Machine-learning estimates, not calculations

tetragonal tribarium silicate (112) grown on tetragonal Zr3GeO8(001) | ML-r²SCAN+rVV10 | work of separation 0.5 J/m²
sodium(110)/gallium oxide (11−20) (corundum structure) | ML-r²SCAN+rVV10 (remark: this method failed a lab check: a work of adhesion's change between two substrates) | work of separation 1.3 J/m²
orthorhombic nickel germanide (001) grown on cementite-type Cr3C(010) | ML-r²SCAN+rVV10 | work of separation 4.2 J/m²
hexagonal LaZn5(0001) grown on cubic ScPd3(111) | ML-r²SCAN+rVV10 | work of separation 3.4 J/m²
P-3m1 Ag2F(10-10) on 4H SiC(10-10) | ML-r²SCAN+rVV10 (remark: this method failed a lab check: work of separation) | work of separation 2.8 J/m²
R-3m As(0001) on Fm-3m Rh2P(111) | ML-r²SCAN+rVV10 | work of separation 1.7 J/m²
C15 YRh2(110) grown on orthorhombic Ca2Ga2O5(010) | ML-r²SCAN+rVV10 (remark: this method failed a lab check: work of separation) | work of separation 2.6 J/m²
fcc copper(110) grown on orthorhombic FeAl3Si2(001) | ML-r²SCAN+rVV10 | work of separation 3.5 J/m²
CrB-type tantalum monoboride (010) grown on tetragonal terbium oxytelluride (101) | ML-r²SCAN+rVV10 (remark: this method failed a lab check: work of separation) | work of separation 2.3 J/m²
Tl(0001) on VN(110) (rock salt structure) | ML-r²SCAN+rVV10 (remark: this method has passed no lab check, and failed one on pairs that react) | work of separation 1.4 J/m²
tetragonal CoPt(100) grown on cubic calcium(110) | ML-r²SCAN+rVV10 | work of separation 3.7 J/m²
R-3m Pt2Te3(0001) on Fm-3m Co2FeSi(110) | ML-r²SCAN+rVV10 | work of separation 1.3 J/m²
cubic argon(100) grown on cubic ceria(110) | ML-r²SCAN+rVV10 | work of separation 0.2 J/m²
orthorhombic gold(III) oxide (110) grown on PuBr3-type dysprosium chloride (010) | ML-r²SCAN+rVV10 | work of separation 0.9 J/m²
hexagonal cadmium sulfide (0001)B grown on rhombohedral Ba2NF(01-12) | ML-r²SCAN+rVV10 | work of separation 1.5 J/m²
rhombohedral Ca2PI(0001) grown on zinc-blende zinc telluride (110) | ML-r²SCAN+rVV10 | work of separation 0.1 J/m²
I4/mmm WSi2(001) on Fm-3m LiI(100) | ML-r²SCAN+rVV10 (remark: this method failed a lab check: work of separation) | work of separation 0.3 J/m²
orthorhombic nickel monosilicide (111) grown on rock-salt sodium iodide (110) | ML-r²SCAN+rVV10 (remark: this method failed a lab check: work of separation) | work of separation 0.6 J/m²
I4/mmm Y2BiO2(101) on P21212 As2SO6(001) | ML-r²SCAN+rVV10 (remark: this method failed a lab check: work of separation) | work of separation 0.8 J/m²
monoclinic xenon tetrafluoride (10-2) grown on cubic zinc selenide (100) | ML-r²SCAN+rVV10 | work of separation 0.8 J/m²
L12 VIr3(110) grown on cubic ScPt3(100) | ML-r²SCAN+rVV10 | work of separation 5 J/m²
TiN(001) on SiO2(111) (α-cristobalite structure) | ML-r²SCAN+rVV10 (remark: this method failed a lab check: a work of adhesion's change between two substrates) | work of separation 1.5 J/m²
P6/mmm YB2(11-20) on Fm-3m AgBr(100) | ML-r²SCAN+rVV10 (remark: this method failed a lab check: work of separation) | work of separation 1.8 J/m²
P42/n Nb3Si(100) on 4H SiC(11-20) | ML-r²SCAN+rVV10 (remark: this method failed a lab check: work of separation) | work of separation 3.3 J/m²
tetragonal Zr3Te(100) grown on orthorhombic strontium pyrotantalate (010) | ML-r²SCAN+rVV10 (remark: this method failed a lab check: work of separation) | work of separation 1.5 J/m²
cubic Nb3Al2C(100) grown on cubic FeNi3(100) | ML-r²SCAN+rVV10 | work of separation 4.4 J/m²
P63/mmc Zr2N2S(0001) on P-3m1 ZrS2(0001) | ML-r²SCAN+rVV10 | work of separation 0.7 J/m²
silicon carbide (100) (F-43m) grown on cubic zirconia(111) | ML-r²SCAN+rVV10 | work of separation 3 J/m²
orthorhombic AuSn4(010) grown on cubic zirconium carbide (100) | ML-r²SCAN+rVV10 | work of separation 1.8 J/m²
orthorhombic Fe3Al2Si4(001) grown on hexagonal CaAgAs(10-10) | ML-r²SCAN+rVV10 (remark: this method failed a lab check: work of separation) | work of separation 2.2 J/m²
bcc molybdenum(110) grown on fcc palladium(100) | ML-r²SCAN+rVV10 | work of separation 5 J/m²
F-43m CdTe(110) on P63mc CdS(11-20) | ML-r²SCAN+rVV10 | work of separation 0.2 J/m²